Predictions of a model fitted to DFT for materials that may not exist (not simulated directly):

## amorphous Fe₆₂Bi₈B₃₀ alloy (at.%)
ML-r²SCAN results
remark: a learned potential made the glass
formation energy: 0.1 eV per atom

## BaSiGe₂Pd₅ (Cmcm)
ML-r²SCAN results
shear modulus μ: 36 GPa

## ScPd₂Ga/Si(111) interface
ML-r²SCAN with HSE06 band edges results
remark: this method failed a lab check
n-type Schottky barrier: 0.4 eV

## KTaO₃/BaₓSr₁₋ₓZrO₃ (x = 0.5) heterojunction grown on Ba₀.₅Pb₀.₅TiO₃(001)
an ML model of a dielectric-dependent hybrid + spin-orbit coupling results
remark: this method failed a lab check
valence-band offset (KTaO₃ minus Ba₀.₅Sr₀.₅ZrO₃): 0.2 eV

## a-Ag₁₅Ge₉Sb₂₇Te₄₉ (at.%)
ML-r²SCAN+rVV10 results
remark: a learned potential made the glass
volumetric mass density: 6.3 g/cc

## Sr₂Mn₄AlGe₆HO₂₆ (P1̄)
ML-HSE06 results
predicted E_gap: 2.5 eV

## FeBe₄Al (F4̄3m)
ML-r²SCAN results
ωp: 3.2 eV

## Ge/Al0.625Ga0.375As on GaAs(001)
ML-HSE06 + spin-orbit coupling results
remark: this method failed a lab check
valence-band offset (Ge minus Al₀.₆₂₅Ga₀.₃₇₅As): 1.0 eV